Surrogate-model predictions

Q: What does ML-estimated r2SCAN+rVV10 give for Ir(110) on top of rhombohedral Ga$_2$O$_3$(01$\bar{1}$2) (remark: this method failed a lab check: work of separation)?
A: The work of separation is 2.32 J/m².

Task: estimate the ML-estimated r2SCAN+rVV10 result for Nb$_3$Sn(110) on top of NiGe(101).
Answer: work of separation 4.35 J/m²

Q: What does ML-estimated r2SCAN+rVV10 give for LaCuO$_3$(01$\bar{1}$2) on top of Ru$_5$Si$_3$(010)?
A: The work of separation is 3.98 J/m².

Q: What does ML-estimated r2SCAN+rVV10 give for NiSi(001) on top of OsSi(100) (remark: this method failed a lab check: work of separation)?
A: The work of separation is 3.76 J/m².